ML estimates for possibly hypothetical materials

According to ML-r2SCAN+rVV10, a-Zn₂₉.₈Hf₁₁.₁Mg₃.₆O₅₅.₆ (remark: a learned potential made the glass) has a tensile modulus of 105 GPa.
At the ML-r2SCAN+rVV10 level, a-SiC₂.₈₄₆ (2.910 g/cc) (remark: a learned potential made the glass) shows a tensile modulus of 326 GPa.
According to ML-r2SCAN+rVV10, a-Si₂₀.₃Zr₁₁.₁Al₈.₃O₃₀.₁N₃₀.₁ (remark: a learned potential made the glass) has a tensile modulus of 155 GPa.
At the ML-DFT (r2SCAN) level, iron-barium-titanium-boron metallic glass (57 at.% Fe, 10 at.% Ba, 5 at.% Ti and 28 at.% B) (remark: a learned potential made the glass; the modulus is about 15% above a fully relaxed glass's) shows a tensile modulus of 99 GPa.
According to ML-r2SCAN+rVV10, amorphous Ta54Sc27Hf19 oxide (remark: a learned potential made the glass) has a tensile modulus of 113 GPa.
At the ML-r2SCAN+rVV10 level, a-W₁₈.₇In₇.₂Ga₂.₉O₇₁.₂ (remark: a learned potential made the glass) shows a tensile modulus of 45.0 GPa.
At the ML-r2SCAN+rVV10 level, amorphous Hf48H52 at 1.790 g/cm³ (remark: a learned potential made the glass) shows a tensile modulus of 108 GPa.
At the ML-r2SCAN+rVV10 level, amorphous As21Ge15Sb6S58 (remark: a learned potential made the glass) shows a tensile modulus of 16.6 GPa.
At the ML-r2SCAN+rVV10 level, amorphous germanium-arsenic-tellurium-sulfur (16 at.% Ge, 29 at.% As, 51 at.% Te and 4 at.% S) (remark: a learned potential made the glass) shows a tensile modulus of 20.7 GPa.
At the ML-DFT (r2SCAN) level, cobalt-zirconium-iron metallic glass (79 at.% Co, 12 at.% Zr and 9 at.% Fe) (remark: a learned potential made the glass; the modulus is about 15% above a fully relaxed glass's) shows a tensile modulus of 145 GPa.
According to ML-r2SCAN+rVV10, a-Ba₁₁.₄Ta₈.₆Zr₇.₆Nb₆.₉O₆₅.₅ (remark: a learned potential made the glass) has a tensile modulus of 67 GPa.
According to ML-r2SCAN+rVV10, amorphous antimony-selenium (72 at.% Sb and 28 at.% Se) (remark: a learned potential made the glass) has a tensile modulus of 27.7 GPa.
At the ML-DFT (r2SCAN) level, iron-cobalt-boron metallic glass (48 at.% Fe, 27 at.% Co and 25 at.% B) (remark: a learned potential made the glass; the modulus is about 15% above a fully relaxed glass's) shows a tensile modulus of 190 GPa.
According to ML-r2SCAN+rVV10, a-Al₂₆.₂Si₉.₉La₁.₉O₆₂ (remark: a learned potential made the glass) has a tensile modulus of 118 GPa.
At the ML-r2SCAN+rVV10 level, amorphous Hf71Cu29 oxynitride with 20% N (remark: a learned potential made the glass) shows a tensile modulus of 138 GPa.
According to ML-r2SCAN+rVV10, amorphous germanium-tellurium-selenium (22 at.% Ge, 53 at.% Te and 25 at.% Se) (remark: a learned potential made the glass) has a tensile modulus of 17.7 GPa.
According to ML-r2SCAN+rVV10, amorphous Ga45Sn28Mg27 oxide (remark: a learned potential made the glass) has a tensile modulus of 126 GPa.
At the ML-r2SCAN+rVV10 level, amorphous Al60Si40 oxynitride with 25% N (remark: a learned potential made the glass) shows a tensile modulus of 152 GPa.
According to ML-r2SCAN+rVV10, amorphous Hf54Ni19Zr17Si10 oxide (remark: a learned potential made the glass) has a tensile modulus of 133 GPa.
At the ML-r2SCAN+rVV10 level, a-Al₂₆.₇La₉Ti₃.₅O₆₀.₇ (remark: a learned potential made the glass) shows a tensile modulus of 116 GPa.
At the ML-DFT (r2SCAN) level, amorphous Co74B13W13 (remark: a learned potential made the glass; the modulus is about 15% above a fully relaxed glass's) shows a tensile modulus of 183 GPa.
According to ML-r2SCAN+rVV10, a-Ge₂₅.₇Si₅Te₂.₇O₆₆.₇ (remark: a learned potential made the glass) has a tensile modulus of 46.3 GPa.
At the ML-r2SCAN+rVV10 level, a-Te₁₇.₉Ti₁₁.₅La₂.₇Ge₁.₇O₆₆.₂ (remark: a learned potential made the glass) shows a tensile modulus of 60 GPa.
According to ML-r2SCAN+rVV10, a-Al₁₇.₉La₁₁.₁Hf₉.₂O₆₁.₈ (remark: a learned potential made the glass) has a tensile modulus of 113 GPa.
According to ML-r2SCAN+rVV10, a-La₂₁Si₇Ti₅.₅Hf₃.₃O₆₃.₂ (remark: a learned potential made the glass) has a tensile modulus of 87 GPa.
According to ML-r2SCAN+rVV10, a-Ca₂₈.₈Te₁₄.₂O₅₇.₁ (remark: a learned potential made the glass) has a tensile modulus of 58 GPa.
According to ML-r2SCAN+rVV10, amorphous Sb30Ge3Se67 (remark: a learned potential made the glass) has a tensile modulus of 18.9 GPa.
At the ML-r2SCAN+rVV10 level, amorphous indium-silicon (15 at.% In and 85 at.% Si) (remark: a learned potential made the glass) shows a tensile modulus of 90 GPa.
At the ML-r2SCAN+rVV10 level, a-SiC:H (33 at.% Si, 65 at.% C and 2 at.% H, 2.712 g/cc) (remark: a learned potential made the glass) shows a tensile modulus of 264 GPa.
At the ML-r2SCAN+rVV10 level, glassy Si0.38K0.31Ta0.31O1.69 (remark: a learned potential made the glass) shows a tensile modulus of 47.1 GPa.
At the ML-r2SCAN+rVV10 level, a-Ca₂₃La₁₉Hf₂.₂O₅₅.₈ (remark: a learned potential made the glass) shows a tensile modulus of 74 GPa.
At the ML-r2SCAN+rVV10 level, amorphous Y61P39 oxide (remark: a learned potential made the glass) shows a tensile modulus of 87 GPa.